Values estimated by a neural network for known or invented materials (not first-principles results):

| Formula | Space group | System | Theory | Remark | Result |
|---|---|---|---|---|---|
| monoclinic NaGaCr₂O₈ | C2/m, no. 12 | (1 1 2̄) facet | ML-r2SCAN | - | surface energy σ 0.35 J/m^2 |
| fcc Al(110)/orthorhombic Sb₂S₃(100) interface | - | - | ML-r²SCAN+rVV10 with HSE06 band edges | this method failed a lab check | ΦBn 0.42 eV |
| monoclinic Cs₂K₄Cu₂S₅ | C2/m, no. 12 | - | ML-r2SCAN | - | electron band mass 5.1 m₀ |
| glassy Se₄₂Te₃₂As₂₆ | - | - | ML-r²SCAN with HSE06's shift | a learned potential made the glass; this method failed a lab check | predicted Tauc gap energy ET 0.98 eV |
| rhombohedral Be₃(PO₄)₂ | R3, no. 146 | - | ML-r²SCAN and HSE06 | - | optical permittivity ε_opt 2.49 |
| glassy P₅₆Te₄₄ | - | - | ML-r2SCAN | a learned potential made the glass | mass density 4.31 g/cc |
| GaAs₁₋ₓSbₓ (x = 0.125)–CdS₁₋ₓTeₓ (x = 0.0625) heterointerface on AlAs₀.₃₁₂₅Sb₀.₆₈₇₅(001) | - | - | ML-HSE06 + SOC | this method failed a lab check | conduction band step from GaAs₀.₈₇₅Sb₀.₁₂₅ to CdS₀.₉₃₇₅Te₀.₀₆₂₅ 0.03 eV |
| tetragonal BaGa₂GeTe₅ | I4̄, no. 82 | - | ML-r2SCAN | - | predicted band gap Eg 0.89 eV |
| tetragonal LiCaP | P4/nmm, no. 129 | - | ML-HSE06 with spin-orbit coupling where it matters, over all directions | - | electron band mass 0.43 m₀ |
| glassy Ta₂O₅/Sc₂O₃-doped SiO₂ (4.9 mol% Ta₂O₅ and 3.2 mol% Sc₂O₃) | - | - | ML-r2SCAN | a learned potential made the glass | formation energy per atom -2.96 eV atom⁻¹ |
| rhombohedral La₂CuSn₄Pd₄Pt | R3̄m, no. 166 | - | ML-r2SCAN | - | free-carrier plasma frequency 4.83 eV |
| Si(110) contacted by NbNi₃ | - | - | ML-r²SCAN with HSE06 band edges | this method failed a lab check | ΦBn 0.51 eV |